Approximate values from a learned model for real and hypothetical materials (not simulated directly):

- AlAuZn2Te4 in #121, (102) facet: ML-DFT-r2SCAN ionisation energy 5.29 eV